In place of calculations or measurements, all entries below give a machine-learned model's estimate of what the named method would yield. Some random noise has been added.

Going by estimated r2SCAN, the bulk-to-interface transfer energy (dopant energy at the best interface site minus that in the semiconductor) for CaGe2 (CaSi2 type) on Si(111) with P on the Si sublattice at the interface (remark: an idealized interface) should be -0.87 eV.
This section concerns interstitial Cu in the interfacial region of amorphous Al0.5Ca0.5O0.91N0.23/Si3Ge(001) (remark: an idealized interface; a learned potential made the glass), whose solute segregation energy (energy with the dopant at its preferred interface site less that with it in the semiconductor) in estimated r2SCAN is -0.5 eV.
Modelling fluorite-type CaF2(111) covered first with a sheet density of 1.0e15 Cr atoms per cm² and then with Ru(0001) (remark: not checked against measurements) with estimated r2SCAN, one finds that the relaxed separation energy per unit area is 0.6 J/m².
Based on estimated r2SCAN, the dopant segregation energy (positive if the dopant prefers the semiconductor interior to every interface site) for the Au_i defect placed at the Sb-on-SiGe(110) interface (remark: an idealized interface) is estimated at -2.8 eV.
The estimated r2SCAN prediction for the dopant segregation energy (positive if the dopant prefers the semiconductor interior to every interface site) of a single Cl interstitial at the ZrGe/SiGe(110) interface (remark: an idealized interface) is about -2.5 eV.
The interface segregation energy (lowest-energy interface site minus semiconductor bulk site) that estimated r2SCAN assigns to substitutional Ge at the junction of Ni3B (relaxed from COD 8102955) and Si(110) (remark: an idealized interface) is -0.2 eV.
The table lists the estimated r2SCAN best-site segregation energy for Cl at an interstitial site at an interface site in the MoIr3/SiGe(001) stack (remark: an idealized interface) as -2.7 eV.
Based on estimated r2SCAN+rVV10, the interfacial work of separation for W(110) deposited over P at a dose of 8.2e14 cm^-2 on Pd2Si(10-11) (Fe2P structure) (remark: this method has passed no lab check, and failed one on pairs that react) is estimated at about 1.8 J/m².
According to estimated r2SCAN, the interface segregation energy (lowest-energy interface site minus semiconductor bulk site) for B on a host lattice site sitting between the RhSi film and the SiGe(001) surface (remark: an idealized interface) equals about -0.7 eV.
For the impurity-modified work of separation of the Au(001)-on-SiO2(110) (rutile structure) interface carrying 5.3 S atoms per square nanometre (remark: this method failed a lab check: a work of adhesion's change between two substrates), estimated r2SCAN+rVV10 yields 0.42 J/m².
Next is the Mg-on-Si substitution paired with one C atom in place of a host Si atom at nearest-neighbour distance in SiGe (F-43m) (remark: all defects neutral), where estimated HSE06 puts the defect-pair binding energy at 0.2 eV.
